Formula  Space group  Theory  Estimated electronic band gap [eV]
V4Co3Ag2B2H6O20  P21, #4  ML-r2SCAN+U  1.80
CaPdSi  P21/c, #14  ML-r²SCAN  0.00